# Neural-network predictions

Task: estimate the ML-r2SCAN+rVV10 with HSE06 band edges result for a Fm$\bar{3}$m TbN(100)/F$\bar{4}$3m BN(110) stack (remark: 4f levels left out).
Answer: valence band offset of TbN with respect to BN 2.38 eV

Q: What does ML-r2SCAN+rVV10 with HSE06 band edges give for an I$\bar{4}$2d SiO$_{2}$(110)/Pnma Sb$_{2}$Se$_{3}$(100) stack?
A: The valence band offset of SiO$_{2}$ with respect to Sb$_{2}$Se$_{3}$ is -3.61 eV.

Task: estimate the ML-r2SCAN+rVV10 with HSE06 band edges result for a F$\bar{4}$3m ZnSe(110)/P2$_{1}$/c As$_{2}$Se$_{3}$(010) stack.
Answer: valence band offset of ZnSe with respect to As$_{2}$Se$_{3}$ -0.23 eV

Q: What does ML-r2SCAN+rVV10 with HSE06 band edges give for a Fm$\bar{3}$m KF(100)/Pnma Sb$_{2}$Se$_{3}$(100) stack?
A: The valence band offset of KF with respect to Sb$_{2}$Se$_{3}$ is -2.77 eV.

Q: What does ML-r2SCAN+rVV10 with HSE06 band edges give for a Cmce Ba$_{5}$Sb$_{4}$(100)/I4/mmm Sr$_{4}$As$_{2}$O(001) stack?
A: The valence band offset of Ba$_{5}$Sb$_{4}$ with respect to Sr$_{4}$As$_{2}$O is 0.46 eV.

Q: What does ML-r2SCAN+rVV10 with HSE06 band edges give for a Cmce P(010)/I$\bar{4}$ Cu$_{2}$ZnSnS$_{4}$(001) stack?
A: The valence band offset of P with respect to Cu$_{2}$ZnSnS$_{4}$ is 0.55 eV.

Q: What does ML-r2SCAN+rVV10 with HSE06 band edges give for a Pna2$_{1}$ CdP$_{2}$(010)/P6$_{3}$mc CdSe(11$\bar{2}$0) stack?
A: The valence band offset of CdP$_{2}$ with respect to CdSe is 0.69 eV.

Task: estimate the ML-r2SCAN+rVV10 with HSE06 band edges result for C2/m Ga2O3(100) on R-3m Sr3V2O8(0001).
Answer: valence band offset of Ga$_{2}$O$_{3}$ with respect to Sr$_{3}$V$_{2}$O$_{8}$ -0.64 eV

Q: What does ML-r2SCAN+rVV10 with HSE06 band edges give for a R$\bar{3}$m RbYS$_{2}$(0001)/F$\bar{4}$3m GaSb(110) stack?
A: The valence band offset of RbYS$_{2}$ with respect to GaSb is 0.18 eV.

Q: What does ML-r2SCAN+rVV10 with HSE06 band edges give for a P2$_{1}$/c Mg$_{3}$P$_{2}$O$_{8}$(011)/F$\bar{4}$3m BN(100) stack?
A: The valence band offset of Mg$_{3}$P$_{2}$O$_{8}$ with respect to BN is -2.31 eV.

Q: What does ML-r2SCAN+rVV10 with HSE06 band edges give for Fm-3m LiI(111) on P-3m1 La2O3(0001), fit 2?
A: The valence band offset of LiI with respect to La$_{2}$O$_{3}$ is 0.73 eV.

Task: estimate the ML-r2SCAN+rVV10 with HSE06 band edges result for a P6$_{3}$mc InN(11$\bar{2}$0)/R$\bar{3}$m KLaS$_{2}$(0001) stack, lattice match 3.
Answer: valence band offset of InN with respect to KLaS$_{2}$ -0.71 eV

Q: What does ML-r2SCAN+rVV10 with HSE06 band edges give for a P4$_{2}$/nmc HgI$_{2}$(001)/Fd$\bar{3}$m Si(110) stack, lattice match 3?
A: The valence band offset of HgI$_{2}$ with respect to Si is -0.65 eV.

Task: estimate the ML-r2SCAN+rVV10 with HSE06 band edges result for a C2/m AlNbO$_{4}$(20$\bar{1}$)/R$\bar{3}$m CdCl$_{2}$(0001) stack.
Answer: valence band offset of AlNbO$_{4}$ with respect to CdCl$_{2}$ 1.93 eV

Q: What does ML-r2SCAN+rVV10 with HSE06 band edges give for a P6$_{3}$/mmc InGaO$_{3}$(0001)/Fd$\bar{3}$m Ge(110) stack, lattice match 2?
A: The valence band offset of InGaO$_{3}$ with respect to Ge is -3.61 eV.

Task: estimate the ML-r2SCAN+rVV10 with HSE06 band edges result for a Fm$\bar{3}$m KCl(100)/Pnma Bi$_{2}$S$_{3}$(100) stack.
Answer: valence band offset of KCl with respect to Bi$_{2}$S$_{3}$ -1.54 eV

Q: What does ML-r2SCAN+rVV10 with HSE06 band edges give for a Fm$\bar{3}$m Ar(110)/Fm$\bar{3}$m Rb$_{2}$TeCl$_{6}$(100) stack, lattice match 2?
A: The valence band offset of Ar with respect to Rb$_{2}$TeCl$_{6}$ is -5.24 eV.

Task: estimate the ML-r2SCAN+rVV10 with HSE06 band edges result for Fm-3m BaF2(111) on Pna21 BiInO3(100).
Answer: valence band offset of BaF$_{2}$ with respect to BiInO$_{3}$ -3.08 eV

Task: estimate the ML-r2SCAN+rVV10 with HSE06 band edges result for a P6$_{3}$/mmc MoS$_{2}$(0001)/F$\bar{4}$3m GaSb(110) stack.
Answer: valence band offset of MoS$_{2}$ with respect to GaSb -0.95 eV

Q: What does ML-r2SCAN+rVV10 with HSE06 band edges give for a Fm$\bar{3}$m BaF$_{2}$(110)/I4/mmm Sr$_{4}$As$_{2}$O(101) stack, lattice match 2?
A: The valence band offset of BaF$_{2}$ with respect to Sr$_{4}$As$_{2}$O is -6.19 eV.

Q: What does ML-r2SCAN+rVV10 with HSE06 band edges give for an Ia$\bar{3}$ Sc$_{2}$O$_{3}$(110)/Pnma LaYO$_{3}$(001) stack, lattice match 2?
A: The valence band offset of Sc$_{2}$O$_{3}$ with respect to LaYO$_{3}$ is -0.47 eV.

Task: estimate the ML-r2SCAN+rVV10 with HSE06 band edges result for an I4$_{1}$/a BaWO$_{4}$(001)/P6$_{3}$/mmc Na$_{3}$As(0001) stack.
Answer: valence band offset of BaWO$_{4}$ with respect to Na$_{3}$As -4.63 eV

Q: What does ML-r2SCAN+rVV10 with HSE06 band edges give for Fm-3m HfO2(111) on R-3m Ba3V2O8(0001)?
A: The valence band offset of HfO$_{2}$ with respect to Ba$_{3}$V$_{2}$O$_{8}$ is -1.53 eV.

Q: What does ML-r2SCAN+rVV10 with HSE06 band edges give for a Pnma SrCO$_{3}$(001)/Pmc2$_{1}$ ScAlN$_{2}$(010) [wurtzite (10-10)] stack?
A: The valence band offset of SrCO$_{3}$ with respect to ScAlN$_{2}$ is -3.14 eV.